Machine-learning estimates, not calculations

ML-estimated r2SCAN+rVV10 predicts that bcc Mo(100) on a fcc Pb(100) substrate has a separation work of 2.68 J m⁻².
ML-estimated r2SCAN+rVV10 gives hexagonal TaSi₂(101̄0) on an antifluorite Ir₂P(100) substrate a separation work of 5.29 J m⁻².
ML-estimated r2SCAN+rVV10 predicts that A15 Nb₃Au(110) on an orthorhombic Pt₃Ge₂(100) substrate has a separation work of 4.5 J m⁻².
ML-estimated r2SCAN+rVV10 predicts that a Ce(001)/TiSi(110) stack (remark: this method has passed no lab check, and failed one on pairs that react) has an ideal work of separation (W_sep) of 2.46 J m⁻².
ML-estimated r2SCAN+rVV10 predicts that hexagonal WC(101̄1) on a trigonal Si₃N₄(101̄0) substrate (remark: this method failed a lab check: work of separation) has a separation work of 3.21 J m⁻².
ML-estimated r2SCAN+rVV10 predicts that a Pb(111)/V-terminated V₃Si(001) stack (remark: this method has passed no lab check, and failed one on pairs that react) has an ideal work of separation (W_sep) of 2.14 J m⁻².
ML-estimated r2SCAN+rVV10 predicts that fcc Cu(110) on an orthorhombic BaCO₃(001) substrate (remark: this method failed a lab check: work of separation) has a separation work of 0.5 J m⁻².
ML-estimated r2SCAN+rVV10 gives R-3c Ni3C(10-14) on I4/m Ta4N5(001) a separation work of 3.45 J m⁻².